Surrogate-model predictions

Formula & Functional & Remark & Work of separation [J/m²] \\
\hline
Ti3SiC2(0001)/Mo(100) interface & ML-r²SCAN+rVV10 & - & 5.53 \\
P4/mmm FePt(001) on Pm-3m FeRh(100) & ML-r²SCAN+rVV10 & - & 5.76 \\
SrHg(111)/B13C2(0001) interface & ML-r²SCAN+rVV10 & - & 2.64 \\
fcc Co(111)/PtTe2(0001) interface & ML-r²SCAN+rVV10 & - & 1.75 \\
Y5Si3(0001)/Ca2PI(0001) interface & ML-r²SCAN+rVV10 & this method failed a lab check: work of separation & 0.64 \\
PtGe2(101)/MoSi2(001) interface & ML-r²SCAN+rVV10 & - & 2.52 \\
WB2(0001)/AlB2-type YSi2(10-11) interface & ML-r²SCAN+rVV10 & - & 3.93 \\
SiGe(110)/SrN2O6(110) interface & ML-r²SCAN+rVV10 & - & 0.48 \\
Co2MnSi(110)/trigonal GeO2(10-10) interface & ML-r²SCAN+rVV10 & this method failed a lab check: work of separation & 2.22 \\
Fm-3m YB12(110) on P4/nmm ZrSiSe(001) & ML-r²SCAN+rVV10 & - & 0.9 \\
ZrGe(001)/Ru2Si(001) interface & ML-r²SCAN+rVV10 & - & 3.24 \\
IrGe4(10-11)/HfS2(0001) interface & ML-r²SCAN+rVV10 & this method failed a lab check: work of separation & 0.42 \\
MgPd(110)/SiTe2(10-10) interface & ML-r²SCAN+rVV10 & - & 1.36 \\
hexagonal NbN(10-10)/InS(010) interface & ML-r²SCAN+rVV10 & this method failed a lab check: work of separation & 0.71 \\
PdTe(0001)/Ag2GeS3(100) interface & ML-r²SCAN+rVV10 & this method failed a lab check: work of separation & 0.71 \\
LaGa2(10-12)/SnO2(101) interface & ML-r²SCAN+rVV10 & this method failed a lab check: work of separation & 2.98 \\
Tc(10-10)/Mg3NF3(100) interface & ML-r²SCAN+rVV10 & this method failed a lab check: work of separation & 1.97 \\
Fm-3m Pt(111) on Pbca ZnAs(010) & ML-r²SCAN+rVV10 & this method failed a lab check: work of separation & 2.71 \\
P21/c Co2Al9(001) on P6/mmm ThNi2(10-10) & ML-r²SCAN+rVV10 & - & 4.28 \\
Hf(10-10)/LaBi(100) interface & ML-r²SCAN+rVV10 & - & 1.97 \\
P21/m MoTe2(001) on Imma BaAg2(121) & ML-r²SCAN+rVV10 & - & 0.97 \\
YSi(010)/cubic CdS(110) interface & ML-r²SCAN+rVV10 & this method failed a lab check: work of separation & 1.42 \\
HoMg(110)/GaSb(110) interface & ML-r²SCAN+rVV10 & this method failed a lab check: work of separation & 1.87 \\
Pt2Ge3(100)/TaSe3(10-1) interface & ML-r²SCAN+rVV10 & - & 1.06 \\
Pnma LaYO3(110) on Pnnm OsP2(001) & ML-r²SCAN+rVV10 & - & 1.6 \\
P-31c Ti3O(0001) on Pm-3m HoHg(111) & ML-r²SCAN+rVV10 & - & 3.15 \\
Na(110)/B-terminated AlB2(0001) (aluminium diboride structure) & ML-r²SCAN+rVV10 & this method has passed no lab check, and failed one on pairs that react & 2.02 \\
BaNiO3(10-10)/MgB9N(0001) interface & ML-r²SCAN+rVV10 & - & 1.83 \\
Mo(110) on SiC(11−20) (4H structure) & ML-r²SCAN+rVV10 & this method failed its lab check & 4.11 \\
WC(11-20)/ThSe(100) interface & ML-r²SCAN+rVV10 & - & 2.72 \\
Pm-3m PdCu3(110) on F-43m ScAuSn(110) & ML-r²SCAN+rVV10 & this method failed a lab check: work of separation & 3.06 \\
Mo3Si(100)/TaIr3(100) interface & ML-r²SCAN+rVV10 & - & 5.1 \\